Machine-learning estimates, not calculations

compound, symmetry, system, theory, result
CuAu-I ordered InGaAs2, P-4m2, "C on As's site next to Sn on Ga's site, an ordered alloy", ML-estimated HSE06, pairing energy (positive = bound) for Fermi energy at the conduction band edge 0.44 eV
m-hafnium(IV) oxide, -, O(i)-K(Hf) associate, ML-predicted HSE06, pairing energy (positive = bound) for (K(Hf)–O(i))′′′′′ from K(Hf)′′′ + O(i)′′ -0.35 eV
monoclinic zirconium(IV) oxide, -, O(i)-Mg(Zr) associate, ML-predicted HSE06, pairing energy (positive = bound) for (Mg(Zr)–O(i))′′ from Mg(Zr)′′ + O(i)^× 0.47 eV
InP (indium monophosphide), -, Hf(In)-Fe(In) associate, surrogate HSE06, pairing energy (positive = bound) for (Fe(In)–Hf(In))^× from Fe(In)′ + Hf(In)^• 0.35 eV
BN, F-43m, In on B's site next to interstitial H, ML-predicted HSE06, pairing energy (positive = bound) for (In(B)–H(i))^• from In(B)^× + H(i)^• 0.71 eV
alpha-tin(II) oxide, P4/nmm, Na(i)-Ta(Sn) associate, surrogate HSE06, pairing energy (positive = bound) for (Ta(Sn)–Na(i))^•• from Ta(Sn)^• + Na(i)^• -0.18 eV
zinc-blende ZnS, F-43m, Sc on Zn's site next to Y on Zn's site, surrogate HSE06, pairing energy (positive = bound) for (Sc(Zn)–Y(Zn))^• from Sc(Zn)^× + Y(Zn)^• 0.24 eV
monoclinic gallium sesquioxide, -, Ge(Ga)-C(O) associate, surrogate HSE06, pairing energy (positive = bound) for (C(O)–Ge(Ga))′ from C(O)′′ + Ge(Ga)^• 1.61 eV